# Learned estimates of DFT results for materials that may not exist

Ta4RuCo5 (space group P-1)
functional: ML-r²SCAN
E_f: -0.2 eV atom⁻¹

GaTi3N4 (space group R3m)
functional: ML-r²SCAN
estimated energy band gap: 0.0 eV

Zr15Ti5Si4 (space group R32)
functional: ML-r²SCAN
estimated energy band gap: 0.0 eV

FeNbO4 (space group Cmmm), (100) surface
functional: an ML model of the study of adsorption in HSE06 (starting from r2SCAN's structures)
NH3 adsorption energy (HSE06): -1.1 eV

face-centered tetragonal indium, Ge at infinite dilution
functional: ML-r²SCAN
impurity solution energy relative to its pure element: 0.7 eV

Ti6Zn2InC3N (space group P4_2/mcm)
functional: ML-r²SCAN
estimated energy band gap: 0.0 eV

double perovskite lanthanum zinc titanate, (11-3) slab
functional: ML-r²SCAN
E_vac − E_VBM: 6.0 eV

inverse spinel magnesium indium oxide (space group P4_122), interstitial In (In(i))
functional: ML-HSE
remark: further charges may be stable
charge-state transition level (1+/0) referenced to the VBM: 3.1 eV

monolayer ZrS3 on In(101)
functional: ML-r2SCAN+rVV10
work of separation without relaxation: 0.4 J/m^2

Pt2Sn3 on c-BN(001)
functional: ML-r²SCAN
interfacial energy γ: 4.8 J/m^2

Ca3O(OH)4 (space group P-3m1)
functional: ML-r2SCAN+D4
remark: without LO-TO splitting
ω_max(Γ): 3775 cm-1

melt-quenched amorphous boron yttrium zirconium oxynitride (Y/(B+Y+Zr) = 0.11, Zr/(B+Y+Zr) = 0.08, N/(N+O) = 0.38)
functional: ML-r2SCAN+rVV10
remark: a learned potential made the glass
elastic modulus (E): 85 GPa

HfTaGaC (space group P-3m1)
functional: ML-r²SCAN
bulk elastic modulus: 178 GPa

MnReO5 (space group I-4), O vacancy defect (Vac(O)), in the growth limit that most favours this defect
functional: ML-r2SCAN with HSE06 band edges
remark: further charges may be stable
defect formation energy E^f for a mid-gap Fermi level: 1.5 eV

BaSr3Zn3Ge8Pd (space group C2)
functional: ML-r2SCAN, quasi-harmonic to first order
αV/3 at 300 K (r2SCAN): 16 ×10⁻⁶ K⁻¹

Y2BiSe (space group P6_3/mmc), (0001) slab
functional: ML-r²SCAN
surface energy γ: 1.0 J/m^2

Y20Si3Sb3Te7As7 (space group Pc)
functional: ML-r2SCAN+rVV10
elastic shear modulus: 46 GPa

AlAs0.3125P0.5Sb0.1875/Al0.375Ga0.625As0.9375Sb0.0625 heterostructure, strained to GaAs (001)
functional: ML-HSE06 with spin–orbit coupling
remark: this method failed a lab check
electron barrier from AlAs0.3125P0.5Sb0.1875 into Al0.375Ga0.625As0.9375Sb0.0625: 0.4 eV

CaMn2F6 (space group P-3m1), 300 K
functional: ML-r2SCAN+U
isotopically pure κph: 3 W/(m K)

Al2O3 with a crystalline Hf3GaN4 metal gate, with 4.5 interfacial O atoms per nm²
functional: ML-r²SCAN
remark: a learned potential made the glass; this method failed a lab check
WF_eff: 4.2 eV

TlAg16Ga7B8O32 (space group I-4)
functional: ML-HSE
estimated energy band gap: 1.5 eV

TaHf5N6 (space group C2/m)
functional: ML-r²SCAN
bulk resistivity at room temperature: 24 μΩ·cm

MgGaNOF6 (space group Ima2)
functional: ML-HSE
estimated energy band gap: 4.5 eV

tin selenide (SnSe) (space group P6_3/mmc), (10-10) slab
functional: ML-r2SCAN+rVV10
surface energy γ: 0.3 J/m^2

SrLuScO4 (space group P21)
functional: ML-HSE
estimated energy band gap: 5.4 eV

CdF2(111) on MgAl2O4(100)
functional: ML-r2SCAN+rVV10 with HSE06 band edges
hole barrier from CdF2 into MgAl2O4: -1.7 eV

Y4Zr5NbNi3Ge2 (space group C2/m)
functional: ML-r²SCAN
plasma frequency ωp: 2.0 eV

V(110) on Li-ended LiAlO2(101) (γ-LiAlO2 structure)
functional: ML-r2SCAN+rVV10
remark: this method failed a lab check
separation work: 1.3 J/m^2

K3BN2 (space group R-3c)
functional: ML-HSE
estimated energy band gap: 2.7 eV

LaInO3/PbSnO3 on KTaO3(001)
functional: an ML model of a dielectric-dependent hybrid with spin–orbit coupling
remark: this method failed a lab check
electron barrier from LaInO3 into PbSnO3: -1.5 eV

LaZn/AlN(000-1) Schottky contact
functional: ML-r2SCAN with HSE06 band edges
remark: this method failed a lab check
n-type SBH: 2.7 eV

YFe2BiBr3O3 (space group R-3)
functional: ML-r2SCAN+U and HSE06
electronic dielectric constant: 4.3